Ga3O7P (R3m), Zn_Ga defect by ML-r2SCAN with HSE06 band edges (remark: further charges may be stable) -> (0/−) charge transition level above the VBM 1.87 eV
Ga0.0625In0.9375As/In0.1875Ga0.8125As0.25Sb0.75 heterojunction, coherently strained to (001)-oriented Hg0.625Mg0.375Se by ML-HSE06 + SOC (remark: this method failed a lab check) -> valence-band edge of the first layer above that of the second layer -0.51 eV
Al6AsO12 (R-3) by ML-DFT-r2SCAN (remark: without LO-TO splitting) -> highest-frequency Γ mode without LO–TO splitting 832 cm^-1
Rh15VY16 (Fm-3m), (111) facet by ML-DFT-r2SCAN -> γ_surf 1.42 J/m2
CuPdPt (I4/mmm), V_Pt⁰ defect, Pt-rich by ML-DFT-r2SCAN -> energy of formation 1.46 eV
NdGdO3 (Pnma), (010) surface by ML-r2SCAN+U (remark: 4f levels left out) -> ionization potential (IP) 4.48 eV
Sn0.125Ge0.875/AlSb0.25As0.75 heterojunction, coherently strained to (001)-oriented Si0.72Ge0.28 by ML-HSE06 + SOC (remark: this method failed a lab check) -> valence-band edge of the first layer above that of the second layer 0.99 eV
cubic indium antimonide (110) on top of cubic silicon(111) by ML-r2SCAN+rVV10 with HSE06 band edges -> valence-band edge of the film above that of the substrate 0.14 eV
a-Zr0.68Si0.14Y0.09Hf0.09O1.955 by ML-DFT-r2SCAN (remark: a learned potential made the glass) -> static relative permittivity ε_r 19.7
BiCuFeNbV2 (Fmm2), (010) facet by ML-DFT-r2SCAN -> WF 4.09 eV
O4Sr2Ti (P42/mbc), Sc_Ti defect by ML-DD-RSH-CAM (remark: further charges may be stable) -> (+/0) charge transition level above the VBM 1.19 eV
Zn0.625Mg0.375O/Mg0.25Cd0.25Zn0.5O heterojunction, coherently strained to (10−10)-oriented In0.25Al0.75N by ML-HSE06 + SOC (remark: this method failed a lab check) -> conduction-band edge of the second layer above that of the first layer -0.71 eV
As3Co2La (Cmcm), (112) facet by an ML model of the study of adsorption in HSE06+D4 (starting from r2SCAN's structures) -> adsorption energy of oxygen from HSE06 with the D4 dispersion correction -0.33 eV
LiSrN (P4/nmm) by ML-DFT-r2SCAN -> predicted E_g 1.11 eV
amorphous SiO2/HfO2 stack with an oxide layer whose cations are 50% calcium and 50% phosphorus by ML-DFT-r2SCAN (remark: a learned potential made the glass; this method failed a lab check; the HfO2 is largely crystalline) -> V_t shift -0.561 V
C5HfZr4 (I4/mmm), (001) facet by ML-DFT-r2SCAN -> WF 4.11 eV
Fe12Mn9Y3Zr2 (C2/m) by ML-DFT-r2SCAN -> orientation-averaged linear expansion coefficient α(300 K) 11.0 ×10⁻⁶ K⁻¹
tungsten tetrabromide oxide (I4) by ML-r2SCAN+rVV10 -> CBM effective mass 1.25 m₀
Al3Ba3N5 (P-1) by ML-DFT-HSE06 -> predicted E_g 2.83 eV
Ca5Cu2Zn (I4/mcm) by ML-DFT-r2SCAN -> ΔE_f -0.12 eV atom⁻¹
Cl3N2PSr6 (C2/m) by ML-r2SCAN+rVV10 -> predicted E_g 1.92 eV
Fe2AlS4 (P4122) by ML-r2SCAN+U -> valence-band hole effective mass 3.21 m₀
polar orthorhombic zirconia(110) on a tetragonal tantalum arsenide (001) substrate by ML-r2SCAN+rVV10 (remark: this method failed a lab check) -> work of separation 2.85 J/m2
BaCdO2 (P3121) by ML-DFT-HSE06 -> high-frequency dielectric constant 3.80